Estimated by a model fitted to DFT

{"compound": "Fe (100)/V3Sb (111) interface", "method": "ML-predicted r2SCAN+rVV10", "work of separation [J/m²]": 4.51}
{"compound": "LiPb (10-11)/Nb3Se4 (11-20) interface", "method": "ML-predicted r2SCAN+rVV10", "work of separation [J/m²]": 0.9}
{"compound": "Hf5Ge3 (10-10)/IrO2 (100) interface", "method": "ML-predicted r2SCAN+rVV10", "work of separation [J/m²]": 5.96}
{"compound": "BaAg2 (011)/TaRu (101) interface", "method": "ML-predicted r2SCAN+rVV10", "work of separation [J/m²]": 2.07}